Machine-learning estimates, not calculations

* ZrN(100) with an YSb(100) overlayer: ML-r²SCAN+rVV10 work of separation 1.09 J/m²
* InSe(0001) [P-6m2] with a ScPt(111) overlayer: ML-r²SCAN+rVV10 (remark: this method failed a lab check: work of separation) work of separation 0.94 J/m²
* Sr3GeO(010) with a Nb3Pt(100) overlayer: ML-r²SCAN+rVV10 (remark: this method failed a lab check: work of separation) work of separation 2.03 J/m²
* CaCd2As2(0001) with a WB(001) overlayer: ML-r²SCAN+rVV10 (remark: this method failed a lab check: work of separation) work of separation 1.2 J/m²
* BaO-terminated BaTiO3(001)–Ce(111) interface: ML-r²SCAN+rVV10 (remark: this method failed a lab check: a work of adhesion's change between two substrates) work of separation 1.1 J/m²
* MoSi2(101) with a Ta6S(001) overlayer: ML-r²SCAN+rVV10 work of separation 4.59 J/m²
* LiTl(111) with a ScAl3(111) overlayer: ML-r²SCAN+rVV10 work of separation 1.4 J/m²
* Fd-3m MgAl2O4(100) on I4/mmm SnF4(001): ML-r²SCAN+rVV10 work of separation 2.16 J/m²
* B-terminated YB2(0001)–Zn(0001) interface: ML-r²SCAN+rVV10 (remark: this method has passed no lab check, and failed one on pairs that react) work of separation 2.75 J/m²
* ZrRu(100) with an YbHg(110) overlayer: ML-r²SCAN+rVV10 work of separation 3.08 J/m²
* Fm-3m Pt(100) on P-3m1 Li2CeP2(10-11): ML-r²SCAN+rVV10 (remark: this method failed a lab check: work of separation) work of separation 3 J/m²
* NdMg2(111) with a LuIr2(111) overlayer: ML-r²SCAN+rVV10 work of separation 3.67 J/m²
* SrTl(111) with a Ti2O(10-10) overlayer: ML-r²SCAN+rVV10 work of separation 2.47 J/m²
* K2PtS2(011) with an Ir2P(111) overlayer: ML-r²SCAN+rVV10 (remark: this method failed a lab check: work of separation) work of separation 1.14 J/m²
* P6/mmm SrAg5(0001) on F-43m BN(111)A: ML-r²SCAN+rVV10 (remark: this method failed a lab check: work of separation) work of separation 1.65 J/m²
* BaCO3(101) with a LaSn3(100) overlayer: ML-r²SCAN+rVV10 (remark: this method failed a lab check: work of separation) work of separation 0.71 J/m²